# Output of a DFT surrogate for real and hypothetical materials

ML-r²SCAN+U run on MgMn2(PO4)2 (space group Pbcn) finished: shear modulus = 42.6 GPa
ML-DFT-HSE06 run on Bi2SO6 (space group Aea2) finished: static dielectric constant = 42.0